According to ML-r2SCAN+rVV10 with HSE06 band edges, the Zr-terminated SrZrO3(010)/V(110) interface has a Φ_Bn of 1.2 eV.